Estimates for ideal, clean interfaces

Compound  Functional  Remark  Result
B2 TbZn (111) on a t-HfO$_{2}$ (001) substrate  surrogate r2SCAN+rVV10  this method failed a lab check: work of separation  separation work 1.84 J/m2
tetragonal NbP (101) on a rhombohedral InSe (0001) substrate  surrogate r2SCAN+rVV10  this method failed a lab check: work of separation  separation work 0.65 J/m2
P-3m1 La2O3(0001) on Fm-3m BaF2(111)  surrogate r2SCAN+rVV10  -  separation work 0.51 J/m2
Pm-3m BaSnO3(100) on R-3m NaHoS2(10-14)  surrogate r2SCAN+rVV10  -  separation work 1.83 J/m2
hexagonal NbSe$_{2}$ (0001) on a cubic HfN (100) substrate  surrogate r2SCAN+rVV10  -  separation work 1.9 J/m2
P6/mmm ThNi2(10-11) on P63/mmc AlTi4N3(0001)  surrogate r2SCAN+rVV10  -  separation work 3.9 J/m2
P6222 TaGe2(0001) on R-3m Bi2Te3(0001)  surrogate r2SCAN+rVV10  this method failed a lab check: work of separation  separation work 0.92 J/m2
D019 Ti$_{3}$Al (20$\bar{2}$1) on an orthorhombic BaAu$_{2}$P$_{4}$ (111) substrate  surrogate r2SCAN+rVV10  this method failed a lab check: work of separation  separation work 2.42 J/m2
I41md TaAs(103) on Pm-3m BaMoO3(110)  surrogate r2SCAN+rVV10  -  separation work 1.01 J/m2
P42/mnm TaO2(100) on R-3m KLaS2(0001)  surrogate r2SCAN+rVV10  this method failed a lab check: work of separation  separation work 0.39 J/m2
hexagonal Ti$_{2}$AlC (0001) on a cubic Ar (100) substrate  surrogate r2SCAN+rVV10  this method failed a lab check: work of separation  separation work 0.2 J/m2
P212121 GeF2(100) on P-43m Cu3VS4(110)  surrogate r2SCAN+rVV10  -  separation work 0.61 J/m2
hexagonal ZrB$_{2}$ (10$\bar{1}$1) on a tetragonal WSi$_{2}$ (110) substrate  surrogate r2SCAN+rVV10  -  separation work 3.8 J/m2
fcc Cu (100) on a face-centered cubic Rh (110) substrate  surrogate r2SCAN+rVV10  -  separation work 3.71 J/m2
Bi$_{2}$O$_{3}$ ($\bar{1}$01) (bismite type) with a NiAl (110) overlayer  surrogate r2SCAN+rVV10  this method failed a lab check: a work of adhesion's change between two substrates  ideal work of separation (W$_{sep}$) 1.06 J/m2
RuB$_{2}$ (110) (ruthenium diboride type) with a La (111) overlayer  surrogate r2SCAN+rVV10  this method has passed no lab check, and failed one on pairs that react  ideal work of separation (W$_{sep}$) 3.06 J/m2
I4/mmm TiAl3(101) on P63/mmc Zr(10-11)  surrogate r2SCAN+rVV10  -  separation work 3.38 J/m2
P4/mmm FePd(101) on Pnma YScO3(110)  surrogate r2SCAN+rVV10  this method failed a lab check: work of separation  separation work 1.24 J/m2
P4/mmm BaNb4O6(001) on Pnnm PtGe2(110)  surrogate r2SCAN+rVV10  -  separation work 1 J/m2
hexagonal ZnS (0001)A [4H polytype] on a trigonal SnSe$_{2}$ (0001) substrate  surrogate r2SCAN+rVV10  -  separation work 0.23 J/m2
Fddd TiGe2(010) on Pm-3m FeNi3(110)  surrogate r2SCAN+rVV10  -  separation work 3.62 J/m2
orthorhombic NiSi (001) on a CsCl-type VTc (110) substrate  surrogate r2SCAN+rVV10  -  separation work 4.22 J/m2
CdI2-type PdTe$_{2}$ (0001) on a hexagonal GaN (10$\bar{1}$0) substrate  surrogate r2SCAN+rVV10  this method failed a lab check: work of separation  separation work 0.75 J/m2
tetragonal AlGaAs$_{2}$ (112) [zincblende (110)] on a cubic TiCoSb (110) substrate  surrogate r2SCAN+rVV10  -  separation work 2.39 J/m2
hexagonal YSi$_{2}$ (10$\bar{1}$1) on a B1 MgO (100) substrate  surrogate r2SCAN+rVV10  this method failed a lab check: work of separation  separation work 0.45 J/m2
Ibam SiS2(010) on I4/mmm Rb2HgO2(101)  surrogate r2SCAN+rVV10  -  separation work 0.17 J/m2
cubic YPd$_{3}$ (110) on a cubic YbHg (100) substrate  surrogate r2SCAN+rVV10  -  separation work 3.18 J/m2
R-3m CaCN2(01-12) on Pmmm KAuO2(011)  surrogate r2SCAN+rVV10  -  separation work 0.54 J/m2
tetragonal Nb$_{4}$O$_{5}$ (100) on a cubic TiNiSn (110) substrate  surrogate r2SCAN+rVV10  this method failed a lab check: work of separation  separation work 3.02 J/m2
tetragonal BaSrTi$_{2}$O$_{6}$ (100) [perovskite (110)] on an orthorhombic SiS$_{2}$ (010) substrate  surrogate r2SCAN+rVV10  -  separation work 0.31 J/m2
hexagonal MoSe$_{2}$ (0001) on an orthorhombic PdSe$_{2}$ (001) substrate  surrogate r2SCAN+rVV10  -  separation work 0.33 J/m2
Fm-3m Ir(100) on Pm-3m CsPbBr3(100)  surrogate r2SCAN+rVV10  this method failed a lab check: work of separation  separation work 1.02 J/m2